Machine-learning estimates, not calculations

{"formula": "cubic boron nitride", "sg": "#216", "case": "complex of a titanium substitutional on boron and an interstitial iron atom", "xc": "estimated HSE06", "remark": "shallow levels aren't counted", "transition level above valence band (+3/+2) [eV]": 0.69}